Estimated by a model fitted to DFT

Formula, Functional, Remark, Result
ZnF₂(110) [P4₂/mnm] grown on RbIO₃(112̄0) [R3m], ML-r²SCAN+rVV10, -, work of separation per unit area 0.59 J m⁻²
Ir(111) on a zinc blende-type SiC(110) substrate, ML-r²SCAN+rVV10, this method failed its lab check, interface separation energy 4.14 J m⁻²
Sc(0001) on a CaZrO₃(001) substrate, ML-r²SCAN+rVV10, this method failed a lab check: a work of adhesion's change between two substrates, interface separation energy 2.29 J m⁻²
Cu₃TaTe₄(100) [P4̄3m] grown on NaBr(100) [Fm3̄m], ML-r²SCAN+rVV10, -, work of separation per unit area 0.45 J m⁻²
Pm-3m MgAg(111) on Fd-3m Ge(111), ML-r²SCAN+rVV10, this method failed a lab check: work of separation, work of separation per unit area 1.8 J m⁻²
Zn(0001) [P6₃/mmc] grown on GaAs(110) [F4̄3m], ML-r²SCAN+rVV10, this method failed a lab check: work of separation, work of separation per unit area 0.64 J m⁻²
MgCu₂(111) [Fd3̄m] grown on Al₂O₃(0001) [R3̄c], ML-r²SCAN+rVV10, this method failed a lab check: work of separation, work of separation per unit area 2.82 J m⁻²
Fm-3m InTe(111) on Fm-3m Au(111), ML-r²SCAN+rVV10, -, work of separation per unit area 1.56 J m⁻²
YRh₂(111) [Fd3̄m] grown on MgAg(111) [Pm3̄m], ML-r²SCAN+rVV10, -, work of separation per unit area 2.89 J m⁻²
Sb(0001) on a TiSi-terminated Ti₅Si₃(101̄1) substrate, ML-r²SCAN+rVV10, "this method has passed no lab check, and failed one on pairs that react", interface separation energy 1.55 J m⁻²
Sb(0001) on ThO2(111) (fluorite structure), ML-r²SCAN+rVV10, this method failed a lab check: a work of adhesion's change between two substrates, interface separation energy 0.32 J m⁻²
Ca(111) on an α-cristobalite-type SiO₂(111) substrate, ML-r²SCAN+rVV10, this method failed a lab check: a work of adhesion's change between two substrates, interface separation energy 1.81 J m⁻²
Pm-3m VTc(110) on P63/mmc Hf(10-11), ML-r²SCAN+rVV10, -, work of separation per unit area 4.65 J m⁻²
Sn(101) [I4₁/amd] grown on SiC(100) [F4̄3m], ML-r²SCAN+rVV10, this method failed a lab check: work of separation, work of separation per unit area 3.31 J m⁻²
Pnma PbCl2(001) on I4/mcm KInTe2(100), ML-r²SCAN+rVV10, -, work of separation per unit area 0.4 J m⁻²
Pd₂B(101) [Pnnm] grown on B₆O(011̄2) [R3̄m], ML-r²SCAN+rVV10, this method failed a lab check: work of separation, work of separation per unit area 2.85 J m⁻²
P4/nmm ZrSiS(001) on P63mc MoN(10-10), ML-r²SCAN+rVV10, -, work of separation per unit area 1.19 J m⁻²
Ru(0001) on TiSi(210) (FeB structure), ML-r²SCAN+rVV10, "this method has passed no lab check, and failed one on pairs that react", interface separation energy 4.62 J m⁻²
P63/mmc Ti3Al(0001) on Pnnm RuP2(010), ML-r²SCAN+rVV10, this method failed a lab check: work of separation, work of separation per unit area 4.52 J m⁻²
Re(0001) on a Ta₂O₅(110) substrate, ML-r²SCAN+rVV10, this method failed a lab check: a work of adhesion's change between two substrates, interface separation energy 1.64 J m⁻²
Pm-3m SrTl(111) on R-3m B13C2(0001), ML-r²SCAN+rVV10, -, work of separation per unit area 2.57 J m⁻²
Co₂MnGe(110) [Fm3̄m] grown on KLaTe₂(101̄4) [R3̄m], ML-r²SCAN+rVV10, this method failed a lab check: work of separation, work of separation per unit area 1.16 J m⁻²
Cu₃VS₄(100) [P4̄3m] grown on LaN(100) [Fm3̄m], ML-r²SCAN+rVV10, -, work of separation per unit area 1.44 J m⁻²
PtAl(100) [P2₁3] grown on YbPd(110) [Pm3̄m], ML-r²SCAN+rVV10, -, work of separation per unit area 2.56 J m⁻²
Fm-3m YB12(111) on P312 SrGeTeO6(11-20), ML-r²SCAN+rVV10, this method failed a lab check: work of separation, work of separation per unit area 2.69 J m⁻²
P63/mmc PtSb(10-10) on P6/mmm VB2(10-11), ML-r²SCAN+rVV10, -, work of separation per unit area 1.51 J m⁻²
PtSi(100) [Pnma] grown on PdGe(011) [Pnma], ML-r²SCAN+rVV10, -, work of separation per unit area 2.79 J m⁻²
NbC(100) [Fm3̄m] grown on NiSi₂(110) [Fm3̄m], ML-r²SCAN+rVV10, -, work of separation per unit area 1.75 J m⁻²
W₂C(101) [Pbcn] grown on BeS(111)A [F4̄3m], ML-r²SCAN+rVV10, this method failed a lab check: work of separation, work of separation per unit area 2.39 J m⁻²
Na(100) [Im3̄m] grown on Co₂B(110) [I4/mcm], ML-r²SCAN+rVV10, -, work of separation per unit area 1.82 J m⁻²
ThO₂(111) [Fm3̄m] grown on PbI₂(0001) [P6₃mc] [4H polytype], ML-r²SCAN+rVV10, -, work of separation per unit area 0.27 J m⁻²
LiRhO₂(101̄4) [R3̄m] grown on AlAs(110) [F4̄3m], ML-r²SCAN+rVV10, -, work of separation per unit area 2.06 J m⁻²